Values estimated by a neural network for materials that may not exist:

Calculations on CoLaSeO₆ in P312 with ML-r2SCAN+U yield a predicted VBM–CBM gap of 2.93 eV.
With ML-r2SCAN meta-GGA, we obtain for Zr2TlV4Se6S5 in Cm a predicted VBM–CBM gap of 0.00 eV.
With ML-r2SCAN meta-GGA, we obtain for Hf6NiPd in Pm-3 a predicted VBM–CBM gap of 0.00 eV.
With ML-r2SCAN+U, we obtain for MoRa₂Se₄ in Pnma a predicted VBM–CBM gap of 0.60 eV.